Estimated by a model fitted to DFT

Within estimated r²SCAN+rVV10, a Pd(100)/LaCd(100) junction is found to have a work of separation (WoS) of 4.46 J/m².

K(110) on B-ended ScB2(0001) (aluminium diboride structure) was studied in estimated r²SCAN+rVV10 (remark: this method has passed no lab check, and failed one on pairs that react), where its interfacial cleavage energy equals 1.82 J/m².

Within estimated r²SCAN+rVV10, a GdGaO3(100)/Sc2Se3(001) junction is found to have a work of separation (WoS) of 1.36 J/m².

Within estimated r²SCAN+rVV10, Fm-3m TaC(100) on F-43m GaSb(100) (remark: this method failed a lab check: work of separation) is found to have a work of separation (WoS) of 1.27 J/m².

a Ta2N(11-2-1)/PbSe(110) junction was studied in estimated r²SCAN+rVV10 (remark: this method failed a lab check: work of separation), where its work of separation (WoS) equals 1.91 J/m².

Within estimated r²SCAN+rVV10, a Ti2InN(0001)/CuGaTe2(103) junction (remark: this method failed a lab check: work of separation) is found to have a work of separation (WoS) of 2.76 J/m².

Within estimated r²SCAN+rVV10, P-6m2 WC(11-20) on I-42m Cu2CdSnS4(103) (remark: this method failed a lab check: work of separation) is found to have a work of separation (WoS) of 2.54 J/m².

a Bi3Se4(0001)/SiGe(110) junction was studied in estimated r²SCAN+rVV10 (remark: this method failed a lab check: work of separation), where its work of separation (WoS) equals 1.43 J/m².